Estimates, from a fitted model

compound | ML-estimated ionization energy [eV]
Ni3SnBr8 = 6.68
RbLi2Sb = 3.02
ZrS1.45Se0.55 = 6.67
HgTe2 (Pa-3, cubic) = 5.17
K2Zn5Bi2As6 = 4.05
CuGa5O8 = 6.28
Cs2As4PdC4S4 = 5.34
P2S3 = 6.54